Estimates for ideal, clean interfaces

With surrogate r2SCAN+rVV10, we obtain for hexagonal Zr(0001)/tetragonal Nb4O5(201) a work of separation of 3.32 J/m².
With surrogate r2SCAN+rVV10, we obtain for tetragonal ZrSiS(001)/tetragonal PbClF(001) (remark: this method failed a lab check: work of separation) a work of separation of 0.25 J/m².
With surrogate r2SCAN+rVV10, we obtain for tetragonal CoGa3(001)/trigonal CuScS2(11-20) (remark: this method failed a lab check: work of separation) a work of separation of 1.68 J/m².
With surrogate r2SCAN+rVV10, we obtain for R-3m PtTe(0001) on Fm-3m Pd(110) a work of separation of 2.18 J/m².
Calculations on tetragonal Co2B(101)/orthorhombic Sc2Te3(001) with surrogate r2SCAN+rVV10 (remark: this method failed a lab check: work of separation) yield a work of separation of 1.41 J/m².
With surrogate r2SCAN+rVV10, we obtain for the WSi2(101) (molybdenum disilicide structure)/In(101) interface (remark: this method has passed no lab check, and failed one on pairs that react) a work of separation of 1.71 J/m².
With surrogate r2SCAN+rVV10, we obtain for orthorhombic YSi(001)/orthorhombic NiGe(101) a work of separation of 2.46 J/m².
Calculations on hexagonal CdS(0001)A/corundum-type Cr2O3(0001) with surrogate r2SCAN+rVV10 yield a work of separation of 0.82 J/m².
With surrogate r2SCAN+rVV10, we obtain for hexagonal Ti2AlC(0001)/cubic Nb3Ge(110) a work of separation of 4.2 J/m².
Calculations on D8m W5Si3(101)/orthorhombic FeSe2(010) with surrogate r2SCAN+rVV10 (remark: this method failed a lab check: work of separation) yield a work of separation of 2.23 J/m².
With surrogate r2SCAN+rVV10, we obtain for cubic HfC(100)/tetragonal SrMoO4(112) (remark: this method failed a lab check: work of separation) a work of separation of 1.14 J/m².
Calculations on Fm-3m HfC(100) on P63/mcm Ti5Si3(10-10) with surrogate r2SCAN+rVV10 yield a work of separation of 3.11 J/m².